Neural-network predictions for possibly hypothetical materials (not calculations).

orthorhombic LaPdIn₂ intermetallic (Cmcm), (100) face; ML-r²SCAN; electron work function 3.83 eV
I4/mmm In(110) on Fm-3m KCl(100); ML-r²SCAN+rVV10 (remark: this method failed a lab check); work of separation (WoS) 0.24 J m-2
glassy 78SnO₂·11TiO₂·11GeO₂; ML-r²SCAN+rVV10 (remark: a learned potential made the glass); E 121 GPa
monoclinic manganese cobalt boride MnCoB₈ (P2/m); ML-r²SCAN; ħω_p 2.80 eV
hexagonal hafnium ruthenium aluminum silicide Hf₃RuAl₃Si₂ (P-62m); ML-r²SCAN; ħω_p 3.10 eV
monoclinic ordered ZnSiAs₁.₅P₀.₅ (C2), Co_Zn, in the growth that favours it most; ML-r²SCAN with HSE06 band edges (remark: further charges may be stable); defect formation energy E^f for a mid-gap Fermi level 1.02 eV
rhombohedral barium bismuth telluride Ba₃Bi₂Te₆(0001) surface (R-3m), from the bulk band edges; ML-r²SCAN+rVV10; ionisation energy 5.53 eV
amorphous SiO₂/HfO₂ interface modified by an oxide layer of 75 at.% Sn and 25 at.% Li on a cation basis; ML-r²SCAN (remark: a learned potential made the glass; this method failed a lab check; the HfO2 is largely crystalline); ΔVt -0.269 V
Zr₃Al/HfO₂ stack; ML-r²SCAN (remark: a learned potential made the glass); unrelaxed work of adhesion 3.33 J m-2
tetragonal ordered BeGe₀.₅Si₀.₅As₂ (I-4), Hᵢ, in the growth that favours it most; ML-r²SCAN with HSE06 band edges (remark: further charges may be stable); defect formation energy E^f for a mid-gap Fermi level 2.05 eV
amorphous Si70K20P8Mg2 oxide; ML-r²SCAN with HSE06's shift (remark: a learned potential made the glass; this method failed a lab check); estimated Eg (Tauc) 6.77 eV
orthorhombic Nb₅Co intermetallic (Pnma); ML-r²SCAN; formation energy per atom 0.01 eV/atom
tetragonal ordered Sn₀.₅Si₀.₅S₂ (I-4), V_S⁰, S-rich; ML-r²SCAN; formation energy 1.48 eV
glassy Si₀.₇₄La₀.₂₆O₁.₅₂₈N₀.₂₂₈; an ML model of a learned potential; mass per unit volume 3.53 g/cm^3
monoclinic ordered La₃CoTe₀.₅S₁.₅ (C2/m); ML-r²SCAN; ħω_p 1.65 eV
orthorhombic calcium strontium magnesium telluride CaSrMgTe₃ (Pnma), at 300 K; ML-r²SCAN+rVV10; κ_lat without phonon-isotope scattering 1.07 W/(m·K)
glassy (ZnO)₀.₉₀₁(Ga₂O₃)₀.₀₇₁(In₂O₃)₀.₀₂₇; ML-r²SCAN+rVV10 (remark: a learned potential made the glass); density (d) 5.55 g/cm^3
MgZnGeO3 (I4/mmm), Zn and Mg on each other's sites, charge: 0; ML-r²SCAN+U; defect formation energy E_form of a closely spaced antisite pair 0.06 eV
Fm-3m Pd(110) on I4/mmm ZrH2(101); ML-r²SCAN+rVV10 (remark: this method failed a lab check); work of separation (WoS) 3.60 J m-2
orthorhombic GdRhZn intermetallic (Pnma), (102) face; ML-r²SCAN; surface energy 1.29 J m-2
monoclinic SnBa₂Te₂Se₂ (P2₁/m), Te_Se, in the growth that favours it most; ML-r²SCAN+rVV10 with HSE06 band edges (remark: further charges may be stable); defect formation energy E^f for a mid-gap Fermi level 0.20 eV
monoclinic indium aluminum arsenide In₂AlAs₃ (Cc); ML-r²SCAN+rVV10; rigidity modulus 33.0 GPa
amorphous Si86Mg10Al4 oxide; ML-r²SCAN+rVV10 (remark: a learned potential made the glass); density (d) 2.31 g/cm^3
rhombohedral magnesium indium gallium oxide MgInGaO₄ (R3m); ML-r²SCANh (remark: without LO-TO splitting); highest Γ-point phonon frequency 680 cm-1